A fitted model's guesses for materials that may not exist:

Compound  Space group  Functional  Remark  top zone-centre optical mode [cm^-1]
Sr₇H₁₂Br₂  R3m  ML-r2SCAN  without LO-TO splitting  1164
La3ScHg4Te8O24  P-1  ML-r2SCAN+U  without LO-TO splitting  793
WP2Se8  P-1  ML-PBEsol+U  without LO-TO splitting  491
RbTi2Cl6  C2/m  ML-r2SCAN+U+rVV10  without LO-TO splitting  315
K₂ZnH₄ (potassium tetrahydridozincate)  Pnma  ML-r2SCAN  without LO-TO splitting  1607
SrCa₂V₂O₈  I4₁cd  ML-r2SCAN  without LO-TO splitting  914
CuIn₃P₂Se₂  P4̄m2  ML-r2SCAN  without LO-TO splitting  319
corundum-type lutetium sulfide  -  ML-HSEsol  without LO-TO splitting  341
MnCa₂S₃  P3̄m1  ML-r2SCAN+rVV10  without LO-TO splitting  316
Mg₂Hf₃S₈  C2/m  ML-r2SCAN  without LO-TO splitting  366
HfNF  P6̄2m  ML-r2SCAN  without LO-TO splitting  759
Ba₁₂Mg₂Ge₃Bi₃Sb₃  I4̄  ML-r2SCAN+rVV10  without LO-TO splitting  210
Hf2GeO6  P21/c  ML-r2SCAN  without LO-TO splitting  817
Gd6CoTe2  P-62m  ML-r2SCAN+rVV10  without LO-TO splitting  179
MgAl₁₂MoO₂₁  I4₁22  ML-HSE06  without LO-TO splitting  916
CaMoO4  I41/a  ML-HSE06  without LO-TO splitting  935
Y₂Ta₄Zn₅PtO₂₀  C2  ML-r2SCAN  without LO-TO splitting  825
Li₂SiO₃ (lithium metasilicate)  Cmc2₁  ML-r2SCAN  without LO-TO splitting  1032
Sr₂LiCu₅F₁₆  P1̄  ML-r2SCAN+U  without LO-TO splitting  542
Ba2Ca2Cr3In4F22  Cm  ML-r2SCAN+U+rVV10  without LO-TO splitting  555
TlLuS₂  R3̄m  ML-r2SCAN+rVV10  without LO-TO splitting  280
Ag₂Ga₂Te₃S  C2  ML-r2SCAN+rVV10  without LO-TO splitting  323
Sn₃(CaO₄)₂  P2₁/c  ML-r2SCAN  without LO-TO splitting  694
Sm2Se2(CN2)  P-3m1  ML-r2SCAN  without LO-TO splitting  2254
BaY₂O₄ (barium yttrium oxide)  Cmcm  ML-r2SCAN  without LO-TO splitting  578
Rb₂PoBr₆  Fm3̄m  ML-r2SCAN+rVV10  without LO-TO splitting  186
Cr₃B₇O₁₃F  F4̄3c  ML-r2SCAN+U  without LO-TO splitting  1253
Sr₃PSbTe₇  I4mm  ML-r2SCAN+U  without LO-TO splitting  305
Fe₂SnMoO₆  P6₃/mmc  ML-r2SCAN+rVV10  without LO-TO splitting  732
IrSnMg  P213  ML-r2SCAN  without LO-TO splitting  259
Mn4Fe3CuAs4  Pm  ML-r2SCAN  without LO-TO splitting  279
LiYF₄ (yttrium lithium fluoride)  Ia3̄d  ML-r2SCAN  without LO-TO splitting  529